tetragonal Fe$_2$Si$_3$P (P$\bar{4}$m2) / ML-DFT-r2SCAN / R at λ = 450 nm: 44 %
hexagonal SrPt$_2$Ga$_2$ (P$\bar{6}$m2) / ML-DFT-r2SCAN / R at λ = 450 nm: 51 %